Crystal, Symmetry, Functional, C11 [GPa]
Er4Ir3Pt9 intermetallic, Pm-3m, ML-DFT-r2SCAN, 295
Sr3MgMnNi5 intermetallic, Cmmm, ML-DFT-r2SCAN, 101
Ir3 O2 Sb4, C2/m, ML-DFT-r2SCAN, 200
Ti5Ru6Ag intermetallic, Immm, ML-DFT-r2SCAN, 356
Y2Rh3Ga9 intermetallic, Cmcm, ML-DFT-r2SCAN, 225
lithium manganese oxide (Li5MnO4), P-1, ML-r2SCAN+U+rVV10, 199
Ca5Mg2 intermetallic, R-3m, ML-DFT-r2SCAN, 41
Sr2InFe intermetallic, Amm2, ML-DFT-r2SCAN, 52
La2OTe, R-3m, ML-DFT-r2SCAN, 121
C1 O1 Sc6 Ti2, Fm-3m, ML-DFT-r2SCAN, 162
Ca5RhZn4, P4/mmm, ML-DFT-r2SCAN, 64
Y12Ti12InGaNi5Pt5, Amm2, ML-DFT-r2SCAN, 150
ordered Sn0.5Ge0.5Se, Pm, ML-r2SCAN+rVV10, 63
magnesium nickel phosphide (MgNiP), P-62m, ML-DFT-r2SCAN, 213
ruthenium nickel phosphide (RuNiP), P-62m, ML-DFT-r2SCAN, 360
Ge1 S7 Se3 Sr8, P3, ML-r2SCAN+rVV10 and r2SCAN, 85